Calculated results with some random noise added

compound; space group; case; method; remark; result
cubic BAs; F-43m; Be on B's site next to a vacancy of As; approximate HSE06; "Be_B–v_As(-1) can rearrange into a lower defect; Be_B–v_As can rearrange into a lower defect"; transition level above valence band (0/-1) 0.87 eV
rhombohedral perovskite LaAlO₃; -; complex formed by a substitutional Sr impurity at the La site and an Al-site vacancy; approximate HSE06; "the host may rearrange around Sr_La–v_Al(+1); a lower state of Sr_La–v_Al(+1) may be missing; the host may rearrange around Sr_La–v_Al(0)"; transition level above valence band (+1/0) 0.76 eV
c-Si; -; complex formed by a substitutional Bi dopant and a substitutional C dopant; approximate HSE06; -; transition level above valence band (0/-1) 1.43 eV
monoclinic HfO₂; -; complex formed by a substitutional N impurity at the O site and a Li interstitial; approximate HSE06; "N_O–Li_i(+6) may not be converged; N_O–Li_i(+5) may not be converged"; transition level above valence band (+6/+5) 0.16 eV
2H-MoS2; P63/mmc; Cl on S's site next to F on S's site; approximate HSE06; -; transition level above valence band (0/-1) 1.16 eV
monoclinic ZrO2; P21/c; Mg on Zr's site next to Sr on Zr's site; approximate HSE06; "the host may rearrange around Mg_Zr–Sr_Zr(0); the host may rearrange around Mg_Zr–Sr_Zr(-2)"; transition level above valence band (0/-2) 1.42 eV
cubic Sc2O3; Ia-3; N on O's site; approximate HSE06; -; transition level above valence band (+4/+2) 1.36 eV
zircon-type HfSiO₄; -; complex formed by a substitutional La impurity at the Hf site and an O-site vacancy; approximate HSE06; -; transition level above valence band (-2/-3) 6.71 eV
α-quartz GeO₂; -; substitutional Al impurity at the Ge site; approximate HSE06; -; transition level above valence band (0/-1) 1.14 eV
A-La₂O₃; -; complex formed by a substitutional Si impurity at the La site and a substitutional Si impurity at the La site; approximate HSE06; -; transition level above valence band (+2/0) 4.42 eV
α-quartz SiO₂; -; complex formed by a substitutional C impurity at the Si site and a F interstitial; approximate HSE06; "C_Si–F_i(0) can rearrange into a lower defect; C_Si–F_i can rearrange into a lower defect"; transition level above valence band (0/-2) 5.82 eV
w-AlN; -; substitutional Ti impurity at the Al site; approximate HSE06; -; transition level above valence band (+1/0) 3.41 eV
beta-Ga₂O₃; C2/m; complex formed by a substitutional Be impurity at the Ga site and a substitutional C impurity at the O site; approximate HSE06; -; transition level above valence band (+1/-1) 2.91 eV
ordered Hf₀.₅Zr₀.₅O₂; Pc; complex formed by a substitutional Mg impurity at the Hf site and a substitutional Sr impurity at the Hf site, ordered alloy structure; approximate HSE06; "the host may rearrange around Mg_Hf–Sr_Hf(+2); the host may rearrange around Mg_Hf–Sr_Hf(+1)"; transition level above valence band (+2/+1) 0.42 eV
zinc-blende Si₀.₅Ge₀.₅; F-43m; complex formed by a substitutional P impurity at the Si site and a H interstitial, ordered alloy structure; approximate HSE06; P_Si–H_i(+2) can rearrange into a lower defect; transition level above valence band (+2/0) 0.25 eV